Calculated results with some random noise added

Within approximate HSE, Ti on the Al site complexed with Y on the Al site in AlN is found to have a binding energy of the complex for Ti_Al (q = 0) + Y_Al (q = 0) → (Ti_Al–Y_Al) (q = 0) (energy cost of separating the pair) of 0.24 eV.

C on the Al site complexed with Zn on the Al site in alpha-Al2O3 (#167) was studied in approximate HSE (remark: C_Al–Zn_Al(-3) has rearranged away from the named sites; the host may rearrange around C_Al–Zn_Al(-3)), where its (3-/2-) thermodynamic transition level above the valence band edge equals 5.82 eV.

Within approximate HSE, Ge on the Si site complexed with a Si vacancy in 4H-SiC (#186) (remark: Ge_Si–v_Si can rearrange into a lower defect) is found to have a (3-/2-) thermodynamic transition level below the conduction band edge of 0.4 eV.

La on the Hf site complexed with a F interstitial defect in monoclinic HfO2 (#14) was studied in approximate HSE (remark: the host may rearrange around La_Hf–F_i(+1); a lower state of La_Hf–F_i(+1) may be missing; the host may rearrange around La_Hf–F_i(0)), where its (0/+) thermodynamic transition level above the valence band edge equals 0.33 eV.

Within approximate HSE, substitutional Se complexed with a Cl interstitial defect in Si is found to have a binding energy of the complex for Se_Si (q = 0) + Cl_i (q = 0) → (Se_Si–Cl_i) (q = 0) (energy cost of separating the pair) of 1.59 eV.

Within approximate HSE, C on the O site complexed with Mg on the Ga site in monoclinic Ga2O3 (remark: the host may rearrange around C_O–Mg_Ga(+1); the host may rearrange around C_O(+2)) is found to have a binding energy of the complex for C_O (q = +2) + Mg_Ga (q = -1) → (C_O–Mg_Ga) (q = +1) (energy cost of separating the pair) of 1.05 eV.

Within approximate HSE, Sc on the Zr site complexed with a F interstitial defect in baddeleyite (ZrO2) (remark: Sc_Zr–F_i(0) can rearrange into a lower defect; the host may rearrange around Sc_Zr–F_i(0); Sc_Zr–F_i can rearrange into a lower defect; the host may rearrange around F_i(0); F_i can rearrange into a lower defect) is found to have a binding energy of the complex for Sc_Zr (q = 0) + F_i (q = 0) → (Sc_Zr–F_i) (q = 0) (energy cost of separating the pair) of 1.27 eV.

C on the Si site complexed with Zr on the Si site in low quartz (SiO2) was studied in approximate HSE (remark: C_Si–Zr_Si(-2) has rearranged away from the named sites; the host may rearrange around C_Si–Zr_Si(-2)), where its (2-/-) thermodynamic transition level above the valence band edge equals 6.97 eV.

Within approximate HSE, Fe on Ga's site next to P on N's site in wurtzite GaN (P63mc) is found to have a (0/+) thermodynamic transition level above the valence band edge of 1.13 eV.

Within approximate HSE, F on the O site complexed with W on the In site in InGaZnO4 (#10) (ordered arrangement of the alloy atoms) (remark: F_O–W_In(+4) may not be converged; W_In(+3) may not be converged) is found to have a binding energy of the complex for F_O (q = +1) + W_In (q = +3) → (F_O–W_In) (q = +4) (energy cost of separating the pair) of -1.34 eV.